Estimates, from a fitted model

For each compound: ML-estimated Debye temperature θ_D [K]; ML-estimated highest phonon frequency [cm⁻¹]
K₂ZrCu₂S₅ | 270 378
Y₀.₃V₀.₇ | 230 285
CNi₂Pb | 240 782
SrCuGe₃ | 310 226
PtRuVGe | 250 247
Ir₀.₂₇Rh₀.₇₃ | 470 231
BiRu₂ | 220 248
Sr2CuTe0.3Mo0.7S6 | 260 474